Learned estimates of DFT results for real and hypothetical materials (not simulated directly).

We ran ML-r²SCAN+rVV10 with HSE06 band edges on a L21 Co2FeAl(110) contact to cubic sodium fluoride (100) (remark: this method failed a lab check) and found that its n-type SBH is 3.51 eV.